Output of a DFT surrogate for known or invented materials (not first-principles results).

At the ML-r2SCAN+rVV10 level, Li2Tl2Al2S3Cl8 in P-62c shows an elastic constant (C11) of 35 GPa.
At the ML-r²SCAN level, Sr2AuIn in Ibam shows an elastic constant (C11) of 47 GPa.